Compound	Symmetry	Case	Functional	Remark	Result
trigonal In2Sb7	P-31m, No. 162	-	ML-DFT (r2SCAN)	-	position of the reflectivity dip 613 nm
Ba2BiTe3	Immm	-	ML-r2SCAN+rVV10	-	rms band velocity at the Fermi level 9.4 ×10⁵ m/s
hexagonal SrMn6P4	P-6m2, No. 187	-	ML-DFT (r2SCAN)	-	μ0M 0.023 T
monoclinic BaPb(AsO4)2	C2/m, No. 12	-	ML-DFT (r2SCAN)	-	valence band DOS mass 4.9 m₀
tetragonal La3Nb2N5S2	I4/mmm, No. 139	-	ML-DFT (r2SCAN)	-	electron density-of-states effective mass 0.60 m₀
CsNaAl2Te2S2	C2/m	-	ML-DFT (r2SCAN)	-	minimum lattice thermal conductivity κ_min 0.347 W/m-K
triclinic B11H10ClN3O	P-1, No. 2	-	ML-r2SCAN+rVV10 shifted to the HSE06 gap	-	long-wavelength refractive index 1.78
orthorhombic YPd6Au5	Cmmm, No. 65	-	ML-DFT (r2SCAN)	-	reflectivity for light of wavelength 633 nm 56.1 %
Si(SeO3)2	Pa-3	interstitial O, in the growth that favours it most	ML-r2SCAN with HSE06 band edges	further charges may be stable	charge-state +2 formation energy (EF at the VB maximum) 1.70 eV
Y7ThMo6Se16	P2/c	-	ML-r2SCAN+rVV10 shifted to the HSE06 gap	-	long-wavelength refractive index 3.54
Sc5Cu4Sn4W6Au	P6/mmm	-	ML-DFT (r2SCAN)	-	bulk modulus 143 GPa
rhombohedral TlSbTe2S	R3m, No. 160	-	ML-r2SCAN+rVV10	-	hydrostatic pressure coefficient of the energy gap -110 meV/GPa
tetragonal CoZnSbF	I4/mmm, No. 139	-	ML-r2SCAN+rVV10	-	absolute spin polarisation at the Fermi level 1.0 %
tetragonal LaMg2InAl	P4/nmm, No. 129	-	ML-DFT (r2SCAN)	-	C66 38.9 GPa
cubic Zn2TiO4	Fd-3m, No. 227	-	ML-DFT (r2SCAN)	-	V/N 10.7 Å³ per atom
trigonal Ni2Cu	P-3m1, No. 164	-	ML-DFT (r2SCAN)	-	width of the hyperbolic region 0.000 eV